All results below come from a machine-learned surrogate that estimates what the named method would give; none is a calculation or measurement. Some random noise has been added.

We consider the Nb(110)/rock salt-type MgO(001) interface with S impurities at 5.7e14 cm⁻² (remark: this method failed a lab check: a work of adhesion's change between two substrates), for which the surrogate r2SCAN+rVV10 relaxed work of separation (impurity left on the energetically preferred surface) is about 0.6 J/m².
As for the nearest-neighbour configuration of Mg on the Al sublattice and Mn at an interstitial site in Al2O3 (R-3c), the defect binding energy (pair and separate parts all uncharged, positive means bound) with surrogate HSE06 comes out at 6.56 eV.
For the defect-pair binding energy for substitutional Bi on the O site as a nearest neighbour of an interstitial Au atom in SnO2 (remark: all defects neutral), the surrogate HSE06 value is about 1.3 eV.
For the binding energy of a complex of substitutional Bi on the N site and an interstitial B atom at nearest-neighbour separation in BN (P63/mmc) (remark: all defects neutral), surrogate HSE06 yields 3.9 eV.
Note on Ta occupying one W site with substitutional As on the S site as its nearest neighbour in WS2 (P63/mmc): binding energy (neutral pair relative to its separate neutral parts, positive if bound) with surrogate HSE06 is 0.2 eV.
Modelling the TiN(001)/WSi2(001) (molybdenum disilicide structure) interface after the addition of F at a coverage of 0.40 ML (remark: this method has passed no lab check, and failed one on pairs that react) with surrogate r2SCAN+rVV10, one finds that the relaxed adhesion energy (work per area to split the interface, minimized over which surface keeps the impurity) is 0.8 J/m².
According to surrogate HSE06, the defect-defect binding energy for the As-on-O substitution immediately neighbouring the F_O substitutional defect in MgO (Fm-3m) (remark: all defects neutral) equals 4.5 eV.
The surrogate HSE06 number for the pairwise binding energy of Cu2O containing the F_i defect and Co on the Cu sublattice as nearest neighbours (remark: all defects neutral) is 2.4 eV.
[surrogate HSE06] The defect-pair binding energy for BAs containing O occupying one As site and the Cr_i defect as nearest neighbours (remark: all defects neutral) is 1.9 eV.
At the surrogate HSE06 level, the stepwise interstitial binding energy for one Ag atom in an interstitial position bound to the Al3V complex in Si (remark: all defects neutral) is 3.1 eV.
